Estimates, from a fitted model

# ML-estimated α_L [10⁻⁶ K⁻¹]; ML-estimated formation enthalpy [eV/atom]; ML-estimated bulk modulus [GPa]; ML-estimated Young's modulus E [GPa]; ML-estimated Debye temperature [K]
BaNdRhO4 | 11, -2.64, 127, 148, 370
F6 Na2 Pt1 | 28, -2.27, 34.1, 43.3, 270
C0.97B0.03 | 2.6, 0.01, 322, 699, 1700
As2S2.7Se0.3 | 25, -0.18, 15.7, 30.1, 200
Ca2 O5 W1 | 11, -2.95, 105, 141, 430
Bi1 K1 O6 Pd2 | 12, -0.93, 86, 101, 310
K10 O9 Si2 | 24, -2.21, 40.3, 40.9, 310
Al1.01Co0.495Ni0.4752O0.0198 | 12, -0.62, 167, 217, 540